## LaAl0.75Sc0.25O3/PbZr0.25Ge0.75O3 (substrate: LaInO3(001))
an ML model of a dielectric-dependent hybrid + spin-orbit coupling results
remark: this method failed a lab check
electron barrier from the first layer into the second: -2.0 eV

## K3CuP2S7 in P21/c
ML-r2SCAN results
mean lattice thermal conductivity with one isotope of each element at 300 K by the Boltzmann equation in r2SCAN: 0.4 W/(m K)

## K2RbCsSb2O5 in Cm
ML-HSE06 results
estimated band gap: 4.0 eV

## GaInSe2S in Cmc21, Ga vacancy hopping, ion charge: 1, path: the easiest
ML-HSE06 on a learned potential's paths results
migration barrier: 1.1 eV

## RbNbSe3 in Pc
ML-PBEsol results
remark: without LO-TO splitting
highest zone-center phonon frequency: 313 cm-1

## Au2Rb2P2S6 in C2/m
ML-r²SCAN+rVV10 results
formation energy: -0.7 eV/atom

## PbSeS in P-3m1, neutral Se vacancy, Se-rich
ML-r²SCAN+rVV10 results
formation energy: 0.7 eV

## C2/c Cu6Sn5(001) on P4/nmm WO3(001)
ML-r²SCAN+rVV10 with HSE06 band edges results
remark: this method failed a lab check
electron barrier: -0.6 eV

## BeRh2O4 in Cmcm, (131) surface, from the bulk band edges
ML-r²SCAN+U results
ionization energy: 5.6 eV

## In5Mg4Ca in P4/mmm
ML-r2SCAN results
bulk modulus: 44 GPa

## Pr2Lu2O7 in Fd-3m
ML-HSE06 results
remark: 4f levels left out
estimated band gap: 2.8 eV

## Zn8Sn in I4/mmm, (301) surface
ML-r2SCAN results
adsorption energy of COOH by r2SCAN: -0.3 eV

## PtRuGe2Si in I4mm
ML-r2SCAN results
formation energy: -0.3 eV/atom

## thallium(0001) coating on B-terminated aluminium diboride-structured magnesium diboride (0001)
ML-r²SCAN+rVV10 results
remark: this method failed a lab check
work of separation: 1.9 J/m²

## Mg4TeSe3 in I-42m, (103) surface
ML-r2SCAN results
surface energy: 0.6 J/m2

## indium(101) coating on zabuyelite-structured lithium carbonate (001)
ML-r²SCAN+rVV10 with HSE06 band edges results
electron barrier: 3.3 eV

## melt-quenched amorphous Si0.73La0.27O1.073N0.528
ML-r²SCAN+rVV10 results
remark: a learned potential made the glass
formation energy: -2.5 eV/atom

## melt-quenched amorphous (Ta2O5)0.5(Al2O3)0.39(Ga2O3)0.11
an ML model of a learned potential results
density: 5.5 g/cm³

## SrCaSi5Sn2Ge2 in P-3m1
ML-r2SCAN results
mean lattice thermal conductivity with one isotope of each element at 300 K by the Boltzmann equation in r2SCAN: 11 W/(m K)

## Ir9Co2Fe in P4/mmm
ML-PBEsol + spin-orbit coupling results
phonon-limited resistivity at 300 K: 29 μΩ cm

## silver niobate/KNb0.5Sb0.5O3 (substrate: LaScO3(001))
an ML model of a dielectric-dependent hybrid + spin-orbit coupling results
remark: this method failed a lab check
hole barrier from the first layer into the second: 0.9 eV

## ZrRu2 on 3C-SiC(001)
ML-r²SCAN with HSE06 band edges results
remark: this method failed a lab check
electron barrier: 0.5 eV

## Cr2Si2O7 (111) in C2/m
ML-r2SCAN results
surface energy: 1.4 J/m2

## hafnium oxide (110) (Pca21)/Al6Ge5(10-11) (R-3c) junction
ML-r²SCAN+rVV10 with HSE06 band edges results
valence offset (film less substrate): -4.5 eV

## Nb2Ca4O9 in P21/c, point defect W(Nb)
ML-r²SCAN with HSE06 band edges results
remark: further charges may be stable
transition level above valence band (+1/0): 4.1 eV

## V6Gd3O11 in P-3m1
ML-HSE06 results
estimated band gap: 1.9 eV

## LaIr2/InGaP2(110) interface
ML-r²SCAN with HSE06 band edges results
remark: this method failed a lab check
electron barrier: 0.8 eV

## Nb3Sr in Cmmm
ML-r2SCAN results
estimated band gap: 0.0 eV

## AgTaO3/BaZr0.5Ti0.5O3 on KTa0.75Nb0.25O3(001)
an ML model of a dielectric-dependent hybrid + spin-orbit coupling results
remark: this method failed a lab check
hole barrier from the first layer into the second: 0.6 eV

## melt-quenched amorphous Sb46Se6S48 (at.%)
an ML model of a learned potential results
density: 4.4 g/cm³

## W5Nb2Ta3Na3K2N20 in I4
ML-r2SCAN results
hole mass: 1.5 m_e

## MoMnBaO6 in P312
ML-r²SCAN+U results
estimated band gap: 2.2 eV